Machine-learning estimates, not calculations

ML-r²SCAN+rVV10 predicts that hexagonal TiB2(0001) on B27-TiB(101) has a work of interfacial separation of 6.69 J/m2.

ML-r²SCAN+rVV10 gives tetragonal CuAl2(211) on tetragonal TaMoN(001) a work of interfacial separation of 1.6 J/m2.

ML-r²SCAN+rVV10 predicts that orthorhombic LaYO3(001) on cubic Cs2GeF6(110) has a work of interfacial separation of 0.57 J/m2.

ML-r²SCAN+rVV10 predicts that body-centered tetragonal In(001) on cubic Ca3SnO(110) (remark: this method failed a lab check: work of separation) has a work of interfacial separation of 1.15 J/m2.